These calculated values have been blurred a little, so none is exact.

Entry for interstitial hydrogen next to an oxygen vacancy in rutile germanium oxide (remark: the atom fills the vacancy; at or just beyond a band edge in HSE06): approximate HSE06 (+/-) transition level below the conduction band = 0.2 eV.
With approximate r2SCAN+rVV10 with HSE06 band edges, the barrier height for holes going from SrSnO3 to CaS for SrSnO3 (010) grown on CaS (100) is -2.2 eV.
Using approximate HSE06, we find that the binding energy of the complex for neutral pair from neutral constituents (positive = bound) for a gallium vacancy next to gallium-site cadmium in gallium monophosphide (remark: Cd_Ga–v_Ga(0) can rearrange into a lower defect; the host may rearrange around Cd_Ga–v_Ga(0); Cd_Ga–v_Ga can rearrange into a lower defect; v_Ga can rearrange into a lower defect) is about 2.13 eV.
We consider hafnium-site titanium next to oxygen-site fluorine in hafnon (hafnium(IV) silicate), for which the approximate HSE06 binding energy of the complex for neutral pair from neutral constituents (positive = bound) is about 2.94 eV.
The upper-bound migration barrier for 2D percolation within the (2 0 -1) plane obtained with approximate r2SCAN for interstitial lithium diffusion in aluminium oxide (C2/m, θ-phase, q=+1) is about 1.59 eV.
The approximate r2SCAN+rVV10 with HSE06 band edges functional places the p-type Schottky barrier height for a NiSi (001)/Sr2ZnN2 (001) Schottky contact (remark: this method failed a lab check: a barrier's change between two metals on one substrate) at about 1.00 eV.
Within the approximate r2SCAN approximation, the unrelaxed work of adhesion for crystalline YZrN2 on amorphous ZrO2 with 7 O/nm² between them (remark: a learned potential made the glass) takes the value about 3.33 J/m2.
The table lists the approximate r2SCAN site energy w.r.t. the main interface site (substitutional, bulk-like Si) for Pb_Ge or Pb_Si at the interface between Si and the Si0.75Ge0.25(001) substrate (1.66×10¹⁴/cm²) (remark: the alloy is an ordered stand-in) as about 0.0 eV.
At the approximate r2SCAN level, the E_m in the (0 0 1) plane for interstitial manganese diffusion in lanthanum(III) oxide (P-3m1, hexagonal, q=+2, unpaired electrons: 5) (remark: The lowest form's or the saddle's largest moves, in the smaller cell and then in HSE06, add up to over 0.8 Å, so HSE06's value is less sure) is about 0.51 eV.
The p-type Schottky barrier height obtained with approximate r2SCAN+rVV10 with HSE06 band edges for a TiC (100) contact to monolayer ZrS3 (remark: this method failed a lab check: a barrier's change between two contacts, against spectra) is 1.62 eV.
Estimated E_m in the (0 0 1) plane for interstitial zinc diffusion in tungsten(IV) sulfide (P63/mmc, bulk 2H, q=+2) (approximate r2SCAN): about 0.09 eV.
Note on interstitial hafnium diffusion in zinc monoxide (q=+4): upper-bound estimate of the three-dimensional migration energy barrier with approximate r2SCAN is about 2.3 eV.
Approximate HSE06 3D migration barrier for interstitial bromine diffusion in zinc monoxide (q=-1): about 1.28 eV.
Entry for a Σ11(113) grain boundary in Co with S for its roomy atom: approximate r2SCAN segregation energy per point defect = -0.1 eV.
